Estimates for ideal, clean interfaces

compound, theory, remark, interface separation energy [J/m^2]
tetragonal In(110) grown on rhombohedral B6O(01-12), estimated r2SCAN+rVV10, this method failed a lab check: work of separation, 2.1
orthorhombic Ni3B(010) grown on cubic VRh3(100), estimated r2SCAN+rVV10, -, 5.44
tetragonal NbAs(101) grown on cubic SrS(100), estimated r2SCAN+rVV10, this method failed a lab check: work of separation, 0.63
hexagonal Hf(10-10) grown on cubic Au(100), estimated r2SCAN+rVV10, -, 4.14